Approximate values: calculated results with some random noise added.

The barrier height Φ_Bp that approximate r2SCAN+rVV10 with HSE06 band edges assigns to a film of V₆Si₅(110) (Ibam) on Sr₃V₂O₈(01-12) (R-3m) (remark: this method failed a lab check: a barrier's change between two metals on one substrate) is about 4.4 eV.
In approximate r2SCAN meta-GGA, the migration barrier for 3D diffusion associated with C migration by the interstitial mechanism in SiO2 (P3221, α-quartz, charge 0) (remark: The r2SCAN search in 72 sites also met a path whose top is at only about 2.5 eV; The lowest form's or the saddle's largest moves, in the smaller cell and then in HSE06, add up to over 0.8 Å, so HSE06's value is less sure) is 3.5 eV.
The entry for C on B's site next to Si on B's site in h-BN (P63/mmc) records the approximate PBE0 ε(0/1-) − E_v as about 4.7 eV.
Checked the approximate r2SCAN (Ansatz, on VASP's structure, k points: 4) segregation energy relative to the bulk for the Ga-for-Si substitution in layer 1 of a-Ti₀.₅₀(Si,Ge)0.50/Si₀.₅Ge₀.₅ interface sample 13 (site 1, NN: 2 Ge + 2 Si) and got about -0.40 eV.
What does approximate r2SCAN meta-GGA give for the metastable ε(1+/0) − E_v of the Hᵢ–V_O complex in sinoite (Si₂N₂O) (remark: the atom fills the vacancy)? about 2.84 eV.
Based on approximate r2SCAN meta-GGA, the ΔE_seg (bulk Si → interface) for Be incorporated on Ge or Si sites at the boundary between the Ge layer and the underlying Si(110) (0.8×10¹⁴ atoms/cm²) is estimated at about -1.24 eV.
What does approximate r2SCAN meta-GGA give for the ΔE_v (Si₀.₅Ge₀.₅ relative to Ge) of the Si₀.₅Ge₀.₅/Ge(001) interface (remark: the alloy is an ordered stand-in)? about -0.19 eV.
Estimated ε(0/1-) − E_v for the V_B–O_N complex in zinc-blende BN (approximate PBE0): about 2.62 eV.
The value we adopt for the approximate r2SCAN meta-GGA migration barrier for 3D diffusion of Pd migration by the interstitial mechanism in ZnSe (F-43m, zinc-blende, charge 0) (remark: The lowest form's or the saddle's largest moves, in the smaller cell and then in HSE06, add up to over 0.8 Å, so HSE06's value is less sure) is about 0.14 eV.
This section concerns a bilayer with ZrNI on top of Bi₂Te₂Se, whose ΔE_c (ZrNI relative to Bi₂Te₂Se) in approximate r2SCAN+rVV10 with HSE06 band edges is 0.43 eV.
The migration barrier E_m in the [0 0 1] direction that approximate HSE06 hybrid DFT assigns to Snᵢ diffusion in Si₃N₄ (P6₃/m, #176, β-phase, q = 0) is about 0.10 eV.
For Ga on In's site next to interstitial O in bixbyite In2O3 (Ia-3), approximate r2SCAN meta-GGA gives the binding energy E_b ((Ga_In–Oᵢ)× formed from Ga_In× + Oᵢ×, positive if bound) as 0.22 eV.
